Estimates, from a fitted model

For each compound: ML-estimated Debye temperature [K]; ML-estimated thermal conductivity κ [W/(m K)]; ML-estimated Young modulus [GPa]; ML-estimated enthalpy of formation [eV/atom]; ML-estimated modulus of compression [GPa]
Mo<sub>3</sub>Cu<sub>2</sub>C is 407 19.4 274 0.02 248
NiB<sub>4</sub> is 891 40.6 365 -0.13 227
Be<sub>6</sub>La<sub>6</sub>P<sub>17</sub> is 428 3.58 130 -0.96 88
Pb1.29Bi0.71Pd is 152 14.8 57 -0.25 69
Ta<sub>2</sub>Tm is 190 11.8 114 -0.04 117
Ho<sub>2</sub>Mo<sub>2</sub>CeN is 233 4.11 120 -0.60 105
Rh<sub>6</sub>Pt<sub>2</sub>Cu<sub>3</sub>S<sub>16</sub> is 298 4.36 108 -0.51 116
SnAgLa<sub>3</sub>O<sub>7</sub> (space group P6<sub>3</sub>, No. 173) is 357 1.27 134 -2.90 117
Ca<sub>2</sub>CuTe<sub>0.21</sub>W<sub>0.79</sub>O<sub>6</sub> is 438 2.20 167 -2.45 139
Nb<sub>0.92</sub>Hf<sub>0.08</sub> is 250 24.7 86 -0.03 168
KCr0.11Mn1.89O4 is 391 2.61 86 -2.06 76
Eu<sub>20</sub>Au<sub>3</sub>As<sub>6</sub> is 162 1.00 45.7 -0.91 32.7
CeBPt is 243 6.5 122 -0.85 132
Mn<sub>4</sub>MgAl<sub>8</sub> is 511 12.7 165 -0.23 102
Na<sub>2</sub>Ho<sub>3</sub>Si<sub>6</sub>Hg<sub>2</sub>Ru<sub>6</sub> is 288 11.6 139 -0.62 104
PrGe6Ni6 (space group Immm) is 387 14.4 180 -0.46 139
Mg(SiAl)6 is 489 12.2 103 -0.05 79
PtSb<sub>1.5</sub>Sn<sub>0.5</sub> is 250 3.20 131 -0.49 128
B4Ce2Ru5 is 348 11.3 213 -0.56 203
YSbIr is 256 8.7 150 -0.96 130
Mn2.66Rh5Si0.4B1.6 (space group P4/mbm) is 364 13.3 226 -0.48 213
Pd<sub>3</sub>CdC is 252 20.1 131 -0.14 155
Ru<sub>0.89</sub>Os<sub>0.08</sub>Pt<sub>0.0024</sub>Ir<sub>0.0276</sub>As<sub>2</sub> is 444 10.3 254 -0.38 159
PtGaSi is 260 23.6 107 -0.56 156
Pd<sub>2</sub>Er<sub>5</sub>Sb is 189 2.72 73 -0.86 72
HfIrSi0.4Ge0.6 is 290 6.3 263 -1.00 208
Nb4PrSb12 is 285 3.14 134 -0.42 92
Cu<sub>4</sub>V<sub>2</sub>Sr<sub>2</sub>Se<sub>4</sub>O<sub>7</sub> is 265 1.04 64 -1.65 51
CuCoAs (space group Pnma, No. 62) is 307 9.3 126 -0.15 131
CoBi2Pd is 183 15.5 89 -0.11 92
Bi2O7Se2 is 247 1.25 65 -1.12 54
Pb<sub>0.78</sub>Ru<sub>0.22</sub>O<sub>0.9</sub>S<sub>0.1</sub> is 181 1.17 46.6 -1.05 35.3